Surrogate-model predictions

Q: What does ML-estimated r2SCAN+rVV10 give for bcc Nb(110) on a tetragonal NbP(001) substrate?
A: The W_sep is 4.64 J/m^2.

Task: estimate the ML-estimated r2SCAN+rVV10 result for orthorhombic ZrSi(001) on a monoclinic ScTaO4(110) substrate (remark: this method failed a lab check: work of separation).
Answer: W_sep 1.48 J/m^2

Q: What does ML-estimated r2SCAN+rVV10 give for cubic DyH2(111) on a rutile IrO2(100) substrate?
A: The W_sep is 4.41 J/m^2.

Task: estimate the ML-estimated r2SCAN+rVV10 result for hexagonal Ti5Si3(0001) on a hexagonal Li3As(0001) substrate (remark: this method failed a lab check: work of separation).
Answer: W_sep 1.86 J/m^2

Q: What does ML-estimated r2SCAN+rVV10 give for orthorhombic ScGe2(021) on a bcc W(110) substrate?
A: The W_sep is 3.53 J/m^2.

Task: estimate the ML-estimated r2SCAN+rVV10 result for P63mc MoN(11-20) on Fm-3m K2SiF6(111) (remark: this method failed a lab check: work of separation).
Answer: W_sep 0.64 J/m^2

Task: estimate the ML-estimated r2SCAN+rVV10 result for tetragonal AgLaOS(102) on a tetragonal Bi2OS2(001) substrate.
Answer: W_sep 0.78 J/m^2

Task: estimate the ML-estimated r2SCAN+rVV10 result for bcc K(111) on a bcc Li(110) substrate.
Answer: W_sep 0.42 J/m^2

Task: estimate the ML-estimated r2SCAN+rVV10 result for fcc Ag(111) on a fluorite-type PtIn2(110) substrate.
Answer: W_sep 1.84 J/m^2

Q: What does ML-estimated r2SCAN+rVV10 give for cubic ZnSe(100) on a tetragonal InGaAs2(100) [zincblende (110)] substrate?
A: The W_sep is 0.54 J/m^2.

Task: estimate the ML-estimated r2SCAN+rVV10 result for tetragonal Ta4N5(001) on a cubic NiMnSb(100) substrate.
Answer: W_sep 2.51 J/m^2

Task: estimate the ML-estimated r2SCAN+rVV10 result for cubic TiN(100) on an orthorhombic CrB(010) substrate.
Answer: W_sep 5.64 J/m^2

Q: What does ML-estimated r2SCAN+rVV10 give for orthorhombic Pd3S(001) on a rhombohedral PdCoO2(0001) substrate?
A: The W_sep is 3.4 J/m^2.

Q: What does ML-estimated r2SCAN+rVV10 give for cubic AgBr(100) on a c-BN(100) substrate?
A: The W_sep is 0.65 J/m^2.

Task: estimate the ML-estimated r2SCAN+rVV10 result for cubic NiMnSb(100) on a half-Heusler TaRuSb(100) substrate (remark: this method failed a lab check: work of separation).
Answer: W_sep 2.95 J/m^2

Q: What does ML-estimated r2SCAN+rVV10 give for orthorhombic Pd3Te2(110) on a rhombohedral Bi(0001) substrate?
A: The W_sep is 0.85 J/m^2.

Q: What does ML-estimated r2SCAN+rVV10 give for triclinic HfZrO4(101) [baddeleyite (-101)] on a rhombohedral RbSmSe2(10-11) substrate?
A: The W_sep is 0.91 J/m^2.

Task: estimate the ML-estimated r2SCAN+rVV10 result for MoSi2-type TaNi2(110) on a rhombohedral Bi2Te3(0001) substrate (remark: this method failed a lab check: work of separation).
Answer: W_sep 1.58 J/m^2

Task: estimate the ML-estimated r2SCAN+rVV10 result for tetragonal Ni3P(110) on a tetragonal Sn(110) substrate.
Answer: W_sep 2.04 J/m^2

Task: estimate the ML-estimated r2SCAN+rVV10 result for orthorhombic FeSe2(010) on a trigonal CaSb2O6(11-20) substrate.
Answer: W_sep 1.39 J/m^2

Q: What does ML-estimated r2SCAN+rVV10 give for orthorhombic ScSi(010) on a zircon-type ZrSiO4(100) substrate (remark: this method failed a lab check: work of separation)?
A: The W_sep is 1.03 J/m^2.

Q: What does ML-estimated r2SCAN+rVV10 give for Ir(111) on N-ended MoN(11−20) (δ-MoN structure) (remark: this method has passed no lab check, and failed one on pairs that react)?
A: The W_sep is 2.62 J/m^2.

Task: estimate the ML-estimated r2SCAN+rVV10 result for tetragonal Zr3Te(110) on a cubic Pd3Sn(110) substrate.
Answer: W_sep 4.59 J/m^2

Task: estimate the ML-estimated r2SCAN+rVV10 result for hexagonal GaN(10-10) on an α-BiTaO4(110) substrate.
Answer: W_sep 1.47 J/m^2